Machine-learning estimates, not calculations

zinc-blende GaAs in F-43m, In on the Ga site beside Hf substituting for Ga
functional: surrogate HSE06
pair binding energy for a Fermi level at the valence band's top: 0.01 eV

Al2O3, Sc on interstitial sites [+3], θ-phase
functional: surrogate r2SCAN
energy barrier for diffusion (excluding formation): 1.07 eV

bixbyite In2O3 in Ia-3, substitutional La on the In site immediately neighbouring Ag occupying one In site
functional: estimated HSE06
binding energy (positive if they attract) (Ag_In(-1) + La_In(0) → Ag_In–La_In(-1)): 0.27 eV

hafnon, HfSiO4, Sr_Si-V_Si pair
functional: ML-predicted HSE06
pair binding energy (Sr_Si(-1) + v_Si(0) → Sr_Si–v_Si(-1)): 2.38 eV

monoclinic HfO2 in P21/c, Sr atom occupying a Hf site paired with a Cr interstitial
functional: ML-HSE06
energy gain upon Sr_Hf(-2) + Cr_i(-1) → Sr_Hf–Cr_i(-3): -0.07 eV

anatase TiO2, nearest-neighbor pair of Mg at a Ti site and substitutional Ba on the Ti sublattice
functional: ML-estimated HSE06
binding energy for E_F pinned at the conduction band's bottom: -0.22 eV

wurtzite GaN in P63mc, C_N-Na_Ga pair
functional: ML-estimated HSE06
binding energy of the -1 complex: 0.89 eV

CaF2 in Fm-3m, interstitial vanadium diffusion, fluorite-type, charge state +2
functional: ML-r²SCAN
migration barrier: 2.25 eV

Hf0.5Zr0.5O2 in hafnia's polar orthorhombic form, with Hf and Zr in alternate (001) planes, complex of substitutional Ti on the Hf site and Be on the Zr sublattice at nearest-neighbour separation
functional: estimated HSE06
binding energy for Be_Zr(+1) + Ti_Hf(0) → Be_Zr–Ti_Hf(+1): 0.42 eV

rutile GeO2, Sc on the Ge sublattice paired with a single H interstitial at nearest-neighbour distance
functional: surrogate HSE06
binding energy (positive if they attract) (Sc_Ge(-1) + H_i(+1) → Sc_Ge–H_i(0)): 0.74 eV

hexagonal La2O3, nitrogen replacing an oxygen atom next to a Sn_La substitution
functional: estimated HSE06
complex binding energy for total charge +3: 0.75 eV

wurtzite AlN in P63mc, Ge on the Al sublattice next to the C_i defect
functional: ML-predicted HSE06
fixed-charge binding energy for Ge_Al(+1) + C_i(-2) → Ge_Al–C_i(-1): 1.67 eV

β-Ga2O3, Mo on the Ga sublattice paired with Re substituting for Ga at nearest-neighbour distance
functional: surrogate HSE06
remark: shallow levels aren't counted
energy of the +3/+2 transition above the valence band top: 2.04 eV

rutile SnO2, Hf on Sn's site next to Si on Sn's site
functional: estimated HSE06
association energy for Hf_Sn(0) + Si_Sn(+1) → Hf_Sn–Si_Sn(+1): 0.32 eV

CuAu-type InGaAs2, O_As-H_i complex, an ordered alloy
functional: ML-HSE06
complex binding energy with E_F at the conduction band's bottom: 0.88 eV

diamond cubic Si in Fd-3m, nearest-neighbor pair of a lithium interstitial and tellurium in place of one silicon atom
functional: ML-estimated HSE06
binding energy with the Fermi level at mid-gap: -0.17 eV

AlAs, -1 state of I_As–V_As pair, zinc-blende
functional: ML-r2SCAN
rate-limiting migration barrier: 3.02 eV

MgO in Fm-3m, complex of niobium replacing a magnesium atom and a hydrogen atom at an interstitial site
functional: estimated HSE06
defect-pair binding energy for Nb_Mg(+2) + H_i(+1) → Nb_Mg–H_i(+3): -0.77 eV

germanium, Zn on Ge's site next to interstitial Na
functional: ML-estimated HSE06
energy released by the reaction Zn_Ge(-2) + Na_i(+1) → Zn_Ge–Na_i(-1): 0.71 eV

zinc-blende CdTe, C_Cd-Cu_i pair
functional: ML-estimated HSE06
remark: shallow levels aren't counted
depth of the +3/+1 level below the CBM: 1.06 eV

SiC in P63mc, vanadium migration by the interstitial mechanism, 4H, charge +3
functional: ML-estimated DFT (r2SCAN)
migration barrier: 2.92 eV

β-Si3N4, Ge on Si's site next to Sn on Si's site
functional: ML-HSE06
binding energy of the pair in charge state 0: -0.09 eV

h-BN, Li on B's site next to Sn on B's site
functional: surrogate HSE06
remark: shallow levels aren't counted
ε(0/-1) − E_V: 2.04 eV

bulk 2H-WSe2, complex of substitutional calcium on the tungsten sublattice and an oxygen atom at an interstitial site
functional: ML-estimated HSE06
remark: shallow levels aren't counted
transition level above valence band (-1/-2): 0.84 eV

zinc-blende GaP in F-43m, vacancy of P next to interstitial vanadium (V, which isn't a vacancy)
functional: ML-predicted HSE06
binding energy (positive if bound) for v_P (q = -1) + vanadiumᵢ (q = 0) → (v_P-vanadiumᵢ) (q = -1): 2.29 eV

BeO in P63mc, interstitial Ga, q = +1, wurtzite
functional: estimated HSE06
migration barrier: 0.92 eV

rhombohedral LaAlO3 in R-3c, silver replacing a lanthanum atom next to substitutional tin on the lanthanum sublattice
functional: ML-estimated HSE06
binding energy (positive if they attract) (Ag_La(+1) + Sn_La(+1) → Ag_La–Sn_La(+2)): 0.26 eV